Ti2Cu4Zn3 (P-3m1, no. 164) was studied in ML-r2SCAN, where its reflectance (450 nm) equals 41.4 %.

AlGeTe3 (P4/nmm, no. 129) was studied in ML-r2SCAN+rVV10, where its colour CIELAB (L*) equals 63.8.

Zn7Mo16TcO56 (P1, no. 1) was studied in ML-r2SCAN, where its predicted least direct gap equals 1.02 eV.

Within ML-r2SCAN, Ca4TiN4 (P2_1/c, no. 14) is found to have an electron Frohlich coupling of 1.25.

Hf3Mn25Nb9ZnNi (P6_3mc, no. 186) was studied in ML-r2SCAN, where its mean interband ε2 from 800 to 2500 nm equals 53.1.

Ca2MgCl6 (R-3, no. 148) was studied in ML-r2SCAN+U+rVV10, where its electron mass (along c) equals 1.41 m_e.

Nb6CuZn (I4/mmm, no. 139) was studied in ML-r2SCAN, where its unscreened plasma energy of free electrons equals 4.66 eV.

Within ML-r2SCAN+rVV10, RbAcSnS4 (P2_1/m, no. 11) is found to have a distance to the next conduction band of 0.37 eV.

LiLa3SiS7 (Cmcm, no. 63) was studied in ML-r2SCAN with spin–orbit coupling, where its conduction spin splitting equals 0.0 meV.

TaAsSe (Immm, no. 71) was studied in ML-r2SCAN, where its predicted band gap with spin-orbit coupling equals 0.00 eV.

Within ML-r2SCAN with HSE06 band edges, Zn on Mg's site in MgZnSe2 (Pna21) (in the growth that favours it most) (remark: further charges may be stable) is found to have a formation energy with Fermi level at valence band top (charge 0) of 0.03 eV.

Within ML-r2SCAN with HSE06 band edges, Zn on Hf's site in La4Hf3O12 (P1) (in the growth that favours it most) (remark: further charges may be stable) is found to have a formation energy with Fermi level at valence band top (charge +1) of 2.01 eV.